crystal & space group & method & hole–LO-phonon Fröhlich coupling αh \\
\hline
Zr2RuPdIn2 & I-42d & ML-r2SCAN meta-GGA & 0.43 \\